Values estimated by a neural network for known or invented materials:

Formula & Space group & Case & Method & Result \\
\hline
ScAgAl & Pnma & - & ML-DFT (r2SCAN) & highest plasma frequency 4.47 eV \\
PuNi4H3 & Pmmm & - & ML-DFT (r2SCAN) & absorption of a small sphere in water (400 to 700 nm) 17.8 μm²/μm³ \\
Ga3CuNi5As2Se2S8 & P-4m2 & - & ML-r²SCAN+rVV10 & interband ε2 (0.5 eV) 17.8 \\
ScNiRhGe & Pmn2_1 & - & ML-DFT (r2SCAN) & mean sound speed 2.91 km/s \\
Li2ZnSiSe4 & I-4 & - & ML-DFT (r2SCAN) & largest thickness coupling k2 0.44 % \\
Y2HfO5 & Cmcm & at 300 K & ML-DFT (r2SCAN) & frequency below which heat is carried (90%) 193 cm-1 \\
Mg2HgTi2S6 & C2/m & - & ML-DFT (r2SCAN) & mean sound speed 2.77 km/s \\
KCu5Ta3O13 & P-1 & - & ML-DFT (r2SCAN) & distance to the next conduction band of its spin 0.02 eV \\